Output of a DFT surrogate for possibly hypothetical materials (not first-principles results):

crystal & symmetry & theory & largest thickness coupling k2 [%] \\
\hline
BiAg2InO6 & R3 & ML-r2SCAN & 1.48 \\